Neural-network predictions for real and hypothetical materials (not calculations)

At the ML-HSE06 level, Cd10I5Cl9F6 (space group C2/m) shows a predicted VBM–CBM gap of 3.06 eV.

At the ML-HSE06 level, BeAlTl2Cr3SnSe10 (space group R-3m) shows a predicted VBM–CBM gap of 0.19 eV.

At the ML-HSE06 level, CeK2Br6 (space group P-1) shows a predicted VBM–CBM gap of 2.40 eV.

According to ML-HSE06, WNa4O5 (space group P-1) has a predicted VBM–CBM gap of 5.08 eV.